Machine-learning estimates, not calculations

Task: estimate the ML-r2SCAN+rVV10 result for trigonal BeF2(10-10) covered by cubic YAg(111) (remark: this method failed a lab check: work of separation).
Answer: interfacial work of separation 1.2 J/m²

Q: What does ML-r2SCAN+rVV10 give for Pm-3m SrMg(110) on Pm-3n Nb3Te(110)?
A: The interfacial work of separation is 2 J/m².

Task: estimate the ML-r2SCAN+rVV10 result for cubic TaN(100) covered by tetragonal CoGa3(100).
Answer: interfacial work of separation 2.2 J/m²

Q: What does ML-r2SCAN+rVV10 give for cubic Nb(110) covered by orthorhombic AuSn4(110)?
A: The interfacial work of separation is 2.8 J/m².

Task: estimate the ML-r2SCAN+rVV10 result for Fm-3m Au(100) on P42/mnm MgSb2O6(100) (remark: this method failed a lab check: work of separation).
Answer: interfacial work of separation 0.8 J/m²

Task: estimate the ML-r2SCAN+rVV10 result for cubic Li2Te(110) covered by hexagonal CdSe(10-10).
Answer: interfacial work of separation 0.4 J/m²

Task: estimate the ML-r2SCAN+rVV10 result for hexagonal WC(11-20) covered by orthorhombic IrSi(101).
Answer: interfacial work of separation 3.9 J/m²

Task: estimate the ML-r2SCAN+rVV10 result for hexagonal Mg(10-11) covered by monoclinic MoTe2(001).
Answer: interfacial work of separation 0.8 J/m²

Task: estimate the ML-r2SCAN+rVV10 result for hexagonal Pt2Ge(10-10) covered by orthorhombic Y4C5(110).
Answer: interfacial work of separation 2.9 J/m²

Q: What does ML-r2SCAN+rVV10 give for cubic HfO2(111) covered by orthorhombic PdF4(010)?
A: The interfacial work of separation is 1.3 J/m².

Q: What does ML-r2SCAN+rVV10 give for hexagonal Ti(10-11) covered by cubic K(100)?
A: The interfacial work of separation is 0.9 J/m².

Task: estimate the ML-r2SCAN+rVV10 result for Pt(001) deposited on niobium monoxide-structured NbO(110) (remark: this method has passed no lab check, and failed one on pairs that react).
Answer: interfacial work of separation 3.9 J/m²

Task: estimate the ML-r2SCAN+rVV10 result for P-31m Ta2N(10-10) on P6/mmm AlB2(0001).
Answer: interfacial work of separation 3.8 J/m²

Task: estimate the ML-r2SCAN+rVV10 result for cubic TbMg(111) covered by orthorhombic RuB2(100).
Answer: interfacial work of separation 3.3 J/m²

Task: estimate the ML-r2SCAN+rVV10 result for P-43m Cu3TaS4(110) on Pn-3m SiC2N4(110).
Answer: interfacial work of separation 0.3 J/m²

Q: What does ML-r2SCAN+rVV10 give for monoclinic CaAl4O7(100) covered by tetragonal Hf2Ge(112) (remark: this method failed a lab check: work of separation)?
A: The interfacial work of separation is 1.6 J/m².